Estimates, from a fitted model

Columns: ML-estimated thermal conductivity [W/mK]; ML-estimated tensile modulus [GPa]; ML-estimated atomic volume [Å³]
TlBr2.79Cl0.31 | 0.370, 15.6, 33.1
Br1 Sn2 | 1.59, 31.5, 31.1
KCuBr3 | 0.72, 18.4, 28.3
Ga2 Na2 Se1 Te3 | 0.90, 28.5, 27.8
orthorhombic Ge0.81Sn0.19S (Pnma) | 1.02, 48.5, 21.7
Ag3 B5 Se9 | 1.73, 45.1, 19.69
Mg1 O6 P2 Sr1 | 2.54, 96, 13.22
Dy2 H2 La2 Mo2 O11 | 2.08, 135, 12.47
Al1 Cu2 O6 Ta1 | 3.42, 166, 11.14
Na2 S4 W1 | 1.43, 22.2, 24.4
Pr0.9Dy0.1Si5.87 | 13.3, 123, 19.51
Cs2Se | 0.78, 15.3, 44.1
Al0.8Ga0.2N | 27.3, 304, 10.63
CrTc0.6Te0.4 | 4.53, 131, 15.59
Ag0.82K0.18MgF3 | 1.73, 87, 12.54
SrFBaBiS3 | 0.78, 61, 25.3
Cr1 Sn1 Te3 | 1.20, 41.0, 28.8
F6 Ge2 Te1 | 1.93, 24.9, 18.23
BeFe1.99Ir0.01O4 | 9.5, 212, 9.60
Al2 Cu3 O12 Si3 | 5.3, 231, 9.64
Sc0.97Tm0.03SbO3 | 3.09, 88, 15.21
monoclinic Er2 Ge6 Lu2 O21 Yb2 (C2/m) | 3.82, 167, 13.17
Fe2 O7 Sc2 | 4.17, 218, 10.50
O7 S3 Sn2 Yb4 | 3.32, 136, 14.96